At the ML-r2SCAN on a learned potential's paths level, Ge_i migration in tetragonal nickel tin germanide (Ni9SnGe2) (#123) (path: the easiest) shows a migration energy ΔEm of 1.06 eV.